Ta2RuTe9 [#123]
functional: ML-r2SCAN
bare plasma frequency ω_pl: 2.20 eV

BaSrCo2Si4Ge2 [I4mm]
functional: ML-r2SCAN
bare plasma frequency ω_pl: 3.51 eV

Ba6AuZn5 [#65]
functional: ML-r2SCAN
Drude plasma frequency calculated with r2SCAN: 3.77 eV

Ti4Nb4Rh [#139]
functional: ML-r2SCAN
bare plasma frequency ω_pl: 3.88 eV

Co3IrO6 [#206]
functional: ML-r2SCAN
bare plasma frequency ω_pl: 1.20 eV

Mn3Fe2Ni3Ir2 [#40]
functional: ML-r2SCAN
bare plasma frequency ω_pl: 2.68 eV

NbW3 [#223]
functional: ML-r2SCAN
bare plasma frequency ω_pl: 5.32 eV

Hf3TiGa3Cu2Sn [#187]
functional: ML-r2SCAN
bare plasma frequency ω_pl: 2.54 eV